The Sn_Ta–Ta_Sn double antisite in Ta4SiSn3P8 in #221 (charge: 0) was studied in ML-r²SCAN, where its energy required to interchange two atoms on nearby lattice sites equals 1.91 eV.

AgAsS2 in #15 was studied in ML-r²SCAN, where its effective mass of holes equals 1.30 m_0.